# Output of a DFT surrogate for known or invented materials (not calculations)

Formula, Functional, Unrelaxed interfacial cleavage energy [J/m2]
monolayer SnO on ZrTe2, ML-r2SCAN+rVV10, 0.2
TaN(110)/single-layer Sb2Te3 contact, ML-r2SCAN+rVV10, 3.0
RuO2(110)/single-layer GaTe contact, ML-r2SCAN+rVV10, 0.4
Td-WTe2/single-layer WSSe (S side down) contact, ML-r2SCAN+rVV10, 0.3